The numbers that follow are not calculations or measurements: all are machine-learned estimates of what the specified method would give. Some random noise has been added.

The binding energy (positive if they attract) (between neutral defects) obtained with surrogate DFT-HSE06 for the Ti_i–Ag_Ca pair in fluorite CaF2 is about 7.3 eV.
According to surrogate r²SCAN+rVV10, the work of separation after relaxation for the Bi(0001)-on-TaN(10-10) (tungsten carbide type) interface carrying 8.9 O atoms per square nanometre (remark: this method has passed no lab check, and failed one on pairs that react) equals 0.9 J/m2.
The surrogate DFT-HSE06 value of the E_b (isolated defects minus complex) for neutral pair from neutral constituents for the (Fᵢ–Alᵢ) defect complex in zinc-blende aluminium arsenide (F-43m, no. 216) is 1.9 eV.
[surrogate DFT-r2SCAN] The dopant segregation energy (positive if the dopant prefers the semiconductor interior to every interface site) for the Pt₂Sn₃/Si(111) interface with a single C interstitial (remark: an idealized interface) is about -1.3 eV.
The binding energy (positive if they attract) (between neutral defects) obtained with surrogate DFT-HSE06 for a tungsten interstitial paired with a substitutional tungsten atom in Si is about 1.83 eV.
With the surrogate DFT-r2SCAN functional, the segregation energy per atom (most stable interface position minus a position inside the semiconductor) for the Zr₃Cu₄Si₂ (relaxed from COD 1539121)/Si(110) heterointerface hosting a single Hf interstitial (remark: an idealized interface) works out to -1.2 eV.
Density functional theory with surrogate DFT-HSE06 puts the pair binding strength (energy by which the neutral pair lies below its separate neutral constituents) for one W atom adsorbed on the sheet immediately neighbouring an added S atom on top of the layer in 1L-MoSe₂ at about 1.95 eV.
For Pt at an interstitial site sitting between the ScZn₁₂ film and the Si(111) surface (remark: an idealized interface), the bulk-to-interface transfer energy (dopant energy at the best interface site minus that in the semiconductor) expected from surrogate DFT-r2SCAN is -2.05 eV.
With the surrogate DFT-HSE06 functional, the E_bind for neutral pair from neutral constituents (positive if bound) for F in an interstitial position next to Nb in an interstitial position in zinc-blende Si0.5Ge0.5 (F-43m, an ordered alloy) works out to 1.4 eV.
